Surrogate-model predictions

Crystal  Case  Method  Remark  Result
zinc-blende GaSb  W on the Ga sublattice and La on the Ga sublattice on neighbouring sites  ML-HSE06  shallow levels aren't counted  0/-1 ionization level above the VBM 0.71 eV
CuAu-I ordered InGaAs2  Cu_Ga-Ge_In pair, an ordered alloy  ML-HSE06  shallow levels aren't counted  ε(0/-1) − E_V 0.1 eV